Machine-learning estimates, not calculations

Crystal; Space group; System; Method; Remark; Result
m-hafnium oxide; -; vacancy–Ba defect pair (v_Hf–Ba_Hf); ML-estimated HSE06; shallow levels aren't counted; (2-/0) level relative to the valence band maximum 1.79 eV
beta-silicon nitride; P6_3/m; Ti–Ba defect pair (Ti_Si–Ba_Si); ML-estimated HSE06; shallow levels aren't counted; (3-/2-) level relative to the valence band maximum 4.78 eV
wurtzite GaN; P63mc; Nb on Ga's site next to W on Ga's site; ML-estimated HSE06; shallow levels aren't counted; (0/+) level relative to the valence band maximum 2.8 eV
monoclinic gallium oxide; -; Cr–vacancy defect pair (Cr_i–v_Ga); surrogate HSE06; shallow levels aren't counted; (2+/3+) level relative to the valence band maximum 0.68 eV
sinoite (disilicon dinitride oxide); -; vacancy–N defect pair (v_Si–N_O); ML-HSE06; shallow levels aren't counted; (4-/3-) level relative to the valence band maximum 5.14 eV
alpha-quartz GeO2; P3121; C on O's site next to Ti on Ge's site; ML-estimated HSE06; shallow levels aren't counted; (-/0) level relative to the valence band maximum 3.97 eV
alpha-alumina; -; N–Cl defect pair (N_i–Cl_O); ML-estimated HSE06; shallow levels aren't counted; (3+/4+) level relative to the valence band maximum 0.25 eV
hexagonal lanthanum oxide; -; vacancy–Sb defect pair (v_La–Sb_La); surrogate HSE06; shallow levels aren't counted; (-/+) level relative to the valence band maximum 1.32 eV
quartz (silica); P3_221; N–Ag defect pair (N_O–Ag_Si); ML-estimated HSE06; shallow levels aren't counted; (3-/2-) level relative to the valence band maximum 5.65 eV
bixbyite indium oxide; -; O–C defect pair (O_i–C_O); ML-estimated HSE06; shallow levels aren't counted; (2+/4+) level relative to the valence band maximum 1.83 eV
HfZrO4; Pc; Si on Hf's site next to interstitial Fe, an ordered alloy; ML-estimated HSE06; shallow levels aren't counted; (0/+) level relative to the valence band maximum 3.77 eV
4H-silicon carbide; -; Si–Ge defect pair (Si_C–Ge_C); surrogate HSE06; shallow levels aren't counted; (0/+) level relative to the valence band maximum 0.83 eV
diamond cubic silicon; -; Cr–P defect pair (Cr_i–P_Si); estimated HSE06; shallow levels aren't counted; (0/+) level relative to the valence band maximum 1.11 eV
diamond (carbon); -; Li–Cl defect pair (Li_i–Cl_C); ML-estimated HSE06; shallow levels aren't counted; (0/+) level relative to the valence band maximum 2.7 eV
hafnon (hafnium silicate); -; F–As defect pair (F_O–As_O); ML-estimated HSE06; shallow levels aren't counted; (+/2+) level relative to the valence band maximum 2.27 eV
m-zirconia; -; Mg–Be defect pair (Mg_Zr–Be_Zr); ML-predicted HSE06; shallow levels aren't counted; (4-/2-) level relative to the valence band maximum 2.11 eV
anatase TiO2; I41/amd; F on O's site next to interstitial Co; estimated HSE06; shallow levels aren't counted; (2+/3+) level relative to the valence band maximum 2.62 eV
molybdenite (molybdenum disulfide); P6_3/mmc; Mn–Nb defect pair (Mn_i–Nb_Mo); surrogate HSE06; shallow levels aren't counted; (0/+) level relative to the valence band maximum 1.25 eV
zinc-blende gallium antimonide; F-43m; Hf–Hf defect pair (Hf_Ga–Hf_Ga); ML-HSE06; shallow levels aren't counted; (0/2+) level relative to the valence band maximum 0.7 eV
wurtzite AlN; P63mc; Hf on Al's site next to Sn on Al's site; ML-predicted HSE06; shallow levels aren't counted; (-/0) level relative to the valence band maximum 4.88 eV
2H-tungsten diselenide; -; O–Ba defect pair (O_Se–Ba_W); ML-HSE06; shallow levels aren't counted; (3-/2-) level relative to the valence band maximum 1.42 eV